Estimates for ideal, clean interfaces

We ran estimated r²SCAN+rVV10 on PrCd (110) on top of Ga (001) and found that its work of separation is 2.02 J/m². When Pt$_3$Te$_4$ (0001) on top of Sb$_2$TeSe$_2$ (0001) is calculated with estimated r²SCAN+rVV10 (remark: this method failed a lab check: work of separation), the work of separation is 0.44 J/m². When Ag$_2$F (10$\bar{1}$0) on top of Ca$_4$As$_2$O (001) is calculated with estimated r²SCAN+rVV10 (remark: this method failed a lab check: work of separation), the work of separation is 1.91 J/m². We ran estimated r²SCAN+rVV10 on NbO (100) on top of orthorhombic SrZrO$_3$ (010) (remark: this method failed a lab check: work of separation) and found that its work of separation is 3 J/m². When Pt$_2$Ge$_3$ (100) on top of Sr$_2$Nb$_5$O$_9$ (001) is calculated with estimated r²SCAN+rVV10, the work of separation is 1.46 J/m². We ran estimated r²SCAN+rVV10 on Ba$_2$ZrO$_4$ (001) on top of InAs (110) and found that its work of separation is 0.6 J/m². When Ti$_8$C$_5$ (01$\bar{1}$2) on top of ZnSe$_2$ (100) is calculated with estimated r²SCAN+rVV10 (remark: this method failed a lab check: work of separation), the work of separation is 3.37 J/m². When F-43m BN(110) on P21/c LaTaO4(001) is calculated with estimated r²SCAN+rVV10, the work of separation is 0.73 J/m². We ran estimated r²SCAN+rVV10 on MoP$_2$ (010) on top of TiRu (110) and found that its work of separation is 3.34 J/m². When the interface between Na (110) and CaO (001) is calculated with estimated r²SCAN+rVV10 (remark: this method failed a lab check: a work of adhesion's change between two substrates), the work of separation is 0.29 J/m². We ran estimated r²SCAN+rVV10 on tetragonal MoO$_2$ (001) on top of Rb$_3$AuO (100) (remark: this method failed a lab check: work of separation) and found that its work of separation is 1 J/m². We ran estimated r²SCAN+rVV10 on the interface between Tl (0001) and SnO$_2$ (100) (remark: this method failed a lab check: a work of adhesion's change between two substrates) and found that its work of separation is 0.81 J/m². When Ti$_3$AlC$_2$ (0001) on top of PbF$_2$ (111) is calculated with estimated r²SCAN+rVV10 (remark: this method failed a lab check: work of separation), the work of separation is 2.49 J/m². When Pd$_2$Ge (10$\bar{1}$0) on top of NbIr (101) is calculated with estimated r²SCAN+rVV10, the work of separation is 3.5 J/m². We ran estimated r²SCAN+rVV10 on the interface between CuPd (110) and Ga-terminated Ti$_2$GaC (0001) (remark: this method has passed no lab check, and failed one on pairs that react) and found that its work of separation is 3.61 J/m². When Fm-3m LaSe(100) on Pnnm FeAs2(010) is calculated with estimated r²SCAN+rVV10 (remark: this method failed a lab check: work of separation), the work of separation is 1.47 J/m².